Estimates for ideal, clean interfaces

formula, functional, remark, work of separation [J/m²]
Au(100) deposited on LiNbO2(0001), ML-r2SCAN+rVV10, this method failed a lab check: work of separation, 1.15
Ca4P2O(001) deposited on ZnTe(100), ML-r2SCAN+rVV10, -, 0.94
Sm2O2S(0001) deposited on MgGeN2(100), ML-r2SCAN+rVV10, -, 1.54
ZrGe(001) deposited on CoSi2(110), ML-r2SCAN+rVV10, -, 2.47
AlF3(10-14) deposited on AgLaOS(102), ML-r2SCAN+rVV10, -, 1.01
Nb3Sn(110) deposited on InTe(100), ML-r2SCAN+rVV10, -, 2.59
Pm-3m YPt3(110) on Pmc21 ScAlN2(010) [wurtzite (10-10)], ML-r2SCAN+rVV10, this method failed a lab check: work of separation, 2.71
Be(0001)/PdSi(111) (MnP structure), ML-r2SCAN+rVV10, "this method has passed no lab check, and failed one on pairs that react", 2.34
Ce(111)/Ti-terminated PbTiO3(100) (tetragonal perovskite structure), ML-r2SCAN+rVV10, this method failed a lab check: a work of adhesion's change between two substrates, 2.44
tetragonal MoO2(101) deposited on trigonal La2O3(0001), ML-r2SCAN+rVV10, this method failed a lab check: work of separation, 1.74
HfB2(0001) deposited on AlB2-type YSi2(11-20), ML-r2SCAN+rVV10, -, 3.5
Y3Ge4(001) deposited on SrSn(001), ML-r2SCAN+rVV10, -, 0.98
Ti3AlC(110) deposited on Ba2BiSbO6(0001), ML-r2SCAN+rVV10, this method failed a lab check: work of separation, 3.06
TiAl(101)/OsB2(210) (ruthenium diboride structure), ML-r2SCAN+rVV10, "this method has passed no lab check, and failed one on pairs that react", 3.95
P63/mmc AuSn(10-11) on P-62m Pd2Si(10-10), ML-r2SCAN+rVV10, -, 2.28
Hf(0001) deposited on TiRu(100), ML-r2SCAN+rVV10, -, 5.36